Estimated by a model fitted to DFT

- Sr3P4(010) (Fdd2) covered by Zr5Te4(100) (I4/m): ML-predicted r2SCAN+rVV10 (remark: this method failed a lab check: work of separation) work of separation W_sep 0.66 J m⁻²
- LiC(011) (Immm) covered by PbClF(001) (P4/nmm): ML-predicted r2SCAN+rVV10 work of separation W_sep 0.26 J m⁻²
- K3OI(100) (Pm-3m) covered by Cu2ZnSnS4(001) (I-4): ML-predicted r2SCAN+rVV10 work of separation W_sep 1.44 J m⁻²
- BiOBr(001) (P4/nmm) covered by CaO(100) (Fm-3m): ML-predicted r2SCAN+rVV10 work of separation W_sep 0.3 J m⁻²
- LaLuO3(100) (Pnma) covered by LaScO3(111) (Pnma): ML-predicted r2SCAN+rVV10 work of separation W_sep 1.4 J m⁻²
- NdHg(100) (Pm-3m) covered by TaAs2(20-1) (C2/m): ML-predicted r2SCAN+rVV10 work of separation W_sep 2.74 J m⁻²
- Ag(110) (Fm-3m) covered by Ir3Si4(100) (Pnma): ML-predicted r2SCAN+rVV10 work of separation W_sep 2.05 J m⁻²
- Fm-3m AcH2(110) on P4/nmm LaSF(101): ML-predicted r2SCAN+rVV10 (remark: this method failed a lab check: work of separation) work of separation W_sep 1.09 J m⁻²
- Pm-3m HoTl(110) on Cmcm Ta3N5(001): ML-predicted r2SCAN+rVV10 (remark: this method failed a lab check: work of separation) work of separation W_sep 2.76 J m⁻²
- Nb3Si2(100) (P4/mbm) covered by Ta(110) (Im-3m): ML-predicted r2SCAN+rVV10 work of separation W_sep 4.17 J m⁻²
- P63mc CdS(0001)A on P4/nmm LaOF(101): ML-predicted r2SCAN+rVV10 work of separation W_sep 0.83 J m⁻²
- AlB2(0001) (P6/mmm) covered by NdZn(110) (Pm-3m): ML-predicted r2SCAN+rVV10 work of separation W_sep 3.11 J m⁻²
- Ba(110) in contact with spinel-type ZnGa2O4(001): ML-predicted r2SCAN+rVV10 (remark: this method failed a lab check: a work of adhesion's change between two substrates) work of separation W_sep 1.67 J m⁻²
- IrSi(101) (Pnma) covered by TiSe(10-10) (P63/mmc): ML-predicted r2SCAN+rVV10 work of separation W_sep 1.7 J m⁻²
- LaSn3(111) (Pm-3m) covered by AlTi4N3(0001) (P63/mmc): ML-predicted r2SCAN+rVV10 work of separation W_sep 3.17 J m⁻²
- R-3m UO2F2(0001) on I41/amd LuVO4(100): ML-predicted r2SCAN+rVV10 work of separation W_sep 0.35 J m⁻²
- Lu2WO6(101) (P2/c) covered by ZrO2(100) (Pca21): ML-predicted r2SCAN+rVV10 work of separation W_sep 2.1 J m⁻²
- BaAg2(011) (Imma) covered by W(100) (Im-3m): ML-predicted r2SCAN+rVV10 work of separation W_sep 2.3 J m⁻²
- PbSe(100) (Fm-3m) covered by Ni3Si(100) (Pm-3m): ML-predicted r2SCAN+rVV10 (remark: this method failed a lab check: work of separation) work of separation W_sep 2.19 J m⁻²
- Na3OCl(110) (Pm-3m) covered by InAs(110) (F-43m): ML-predicted r2SCAN+rVV10 work of separation W_sep 1.01 J m⁻²
- V(110) on CoSi(110) (FeSi structure): ML-predicted r2SCAN+rVV10 (remark: this method has passed no lab check, and failed one on pairs that react) work of separation W_sep 4.43 J m⁻²
- PaAs2(001) (P4/nmm) covered by MgB2(0001) (P6/mmm): ML-predicted r2SCAN+rVV10 work of separation W_sep 2.47 J m⁻²
- Ga2O3(100) (C2/m) covered by MgH2(100) (P42/mnm): ML-predicted r2SCAN+rVV10 work of separation W_sep 1.08 J m⁻²
- F-43m SiGe(110) on P63/mmc LiO(0001): ML-predicted r2SCAN+rVV10 work of separation W_sep 0.73 J m⁻²
- GdScO3(110) (Pnma) covered by TiIr3(110) (Pm-3m): ML-predicted r2SCAN+rVV10 (remark: this method failed a lab check: work of separation) work of separation W_sep 2.13 J m⁻²
- BaTe2(100) (I4/mcm) covered by LaCu2(0001) (P6/mmm): ML-predicted r2SCAN+rVV10 (remark: this method failed a lab check: work of separation) work of separation W_sep 1.96 J m⁻²
- ZrB2(10-11) (P6/mmm) covered by Nb3Ge(110) (Pm-3n): ML-predicted r2SCAN+rVV10 work of separation W_sep 4.09 J m⁻²
- Pm-3m HoRh(110) on Fm-3m Rh2P(111): ML-predicted r2SCAN+rVV10 work of separation W_sep 3.05 J m⁻²
- CaWO4(001) (I41/a) covered by LaGa2(0001) (P6/mmm): ML-predicted r2SCAN+rVV10 (remark: this method failed a lab check: work of separation) work of separation W_sep 1.4 J m⁻²
- CuPd(110) in contact with C40-type TaSi2(10−11): ML-predicted r2SCAN+rVV10 (remark: this method has passed no lab check, and failed one on pairs that react) work of separation W_sep 3.95 J m⁻²
- Pnma SrRuO3(010) on Cmc21 Cs2Se3(010): ML-predicted r2SCAN+rVV10 (remark: this method failed a lab check: work of separation) work of separation W_sep 1.03 J m⁻²
- Pt2Si3(10-10) (P63/mmc) covered by Y2BiO2(001) (I4/mmm): ML-predicted r2SCAN+rVV10 work of separation W_sep 2.45 J m⁻²